These calculated values have been blurred a little, so none is exact.

For a system consisting of substitutional Se on the Si site (site 1, 3 Ge and 1 Si neighbors) in the film of an amorphous Ti₀.₅₀(Si,Ge)0.50 contact on Si₀.₅Ge₀.₅ (wide sample 1), the approximate HSE06 (VASP, unrelaxed) change in n-type Schottky barrier height is about -0.37 eV.
The entry for the complex formed by substitutional nitrogen on the carbon site and substitutional scandium on the silicon site in 4H-CSi records the approximate HSE06 hybrid DFT Eb (neutral defects, energy released on pairing) as about 4.1 eV.
For Al on Si's site next to Cl on C's site in 4H-SiC (P63mc), the approximate HSE06 hybrid DFT Eb ((Al_{Si}-Cl_{C})¹⁻ from Al_{Si}¹⁻ + Cl_{C}⁰, energy released on pairing) is 0.9 eV.
With the approximate r2SCAN meta-GGA functional, the ε(4+/3+) − Ev for the complex formed by substitutional hafnium on the silicon site and substitutional nitrogen on the oxygen site in α-quartz O₂Si (remark: the host may rearrange around Hf_Si–N_O(+4); Hf_Si–N_O(+4) may not be converged; Hf_Si–N_O(+3) may not be converged) works out to about -0.61 eV.
At the approximate r2SCAN+rVV10 level, the interface separation energy for vanadium aluminum carbide (0001) (P6₃/mmc) on a lead sulfide (100) (Fm-3m) substrate (remark: this method failed a lab check: work of separation) is about 3.51 J m-2.
With exchange and correlation described by approximate HSE06 hybrid DFT, the metastable Ec − ε(2+/1+) for the complex formed by phosphorus on a lattice site and antimony on a lattice site in diamond-cubic Ge (Fd-3m) is -0.17 eV.
The approximate HSE06 + SOC data give the conduction band offset (In₀.₉₃₇₅Al₀.₀₆₂₅P relative to InAs₀.₂₅P₀.₇₅) for InAs0.25P0.75/In0.9375Al0.0625P on InP(001) as 0.1 eV.
Using approximate r2SCAN meta-GGA, we find that the metastable ε(2+/1+) − Ev for the complex formed by substitutional nitrogen on the oxygen site and substitutional yttrium on the hafnium site in hafnon (HfO₄Si) (remark: the host may rearrange around N_O–Y_Hf(+1)) is about 0.61 eV.
The approximate r2SCAN+rVV10 with HSE06 band edges functional places the valence band offset (Rb₂SnCl₆ relative to ScAlCO) for rubidium hexachlorostannate (100) (Fm-3m)/ScAlCO(01-12) (R-3m) at -3.8 eV.
According to approximate HSE06 hybrid DFT, the Eb (neutral defects, energy released on pairing) for the complex formed by substitutional lanthanum on the zirconium site and substitutional nitrogen on the oxygen site in zircon-type O₄SiZr equals about 1.56 eV.
The energy of segregation to the interface from within In₀.₅Ga₀.₅P obtained with approximate r2SCAN meta-GGA for S in place of As or P at the interface of In0.5Ga0.5P on GaAs(001) (0.78×10¹⁴ per cm²) is about 0.11 eV.
Method: approximate HSE06 hybrid DFT; property: Eb (neutral defects, energy released on pairing); structure: the complex formed by substitutional aluminum on the silicon site and an oxygen vacancy defect in α-quartz O₂Si (P3₂21); value: 2.14 eV.
Using approximate r2SCAN meta-GGA, we find that the energy of segregation to the interface from within GaN for a substitutional Sc impurity (Al or Ga site) at the AlN/GaN(0001) interface (2.85×10¹⁴ per cm²) is -0.12 eV.
Q: What is the approximate r2SCAN meta-GGA E_mig within the (1 0 0) plane for Siᵢ migration in monoclinic O₂Zr (+4 charge state)? A: 2.34 eV.
For a system consisting of substitutional sulfur on the oxygen site in wurtzite OZn (remark: the host may rearrange around S_O(+2)), the approximate HSE06 hybrid DFT metastable Ec − ε(2+/1+) is about 2.1 eV.
The approximate HSE06 + SOC prediction for the valence band offset (GaSb relative to In₀.₃₇₅Al₀.₆₂₅As₀.₅₆₂₅Sb₀.₄₃₇₅) of the gallium antimonide/In₀.₃₇₅Al₀.₆₂₅As₀.₅₆₂₅Sb₀.₄₃₇₅ heterojunction, strained to GaSb (001) is 0.39 eV.
Within approximate HSE06 hybrid DFT, the ε(0/2-) − Ev for the complex formed by substitutional fluorine on the oxygen site and interstitial hydrogen in ordered Hf₀.₅Zr₀.₅O₂ (Pc, an ordered alloy) comes to 5.35 eV.
Using approximate r2SCAN meta-GGA, we find that the partition energy in In₀.₅Al₀.₅As relative to In₀.₅Ga₀.₅As for Si in place of Al, Ga or In at the interface of In0.5Al0.5As on In0.5Ga0.5As(001) (1.44×10¹⁴ per cm²) is 0.25 eV.
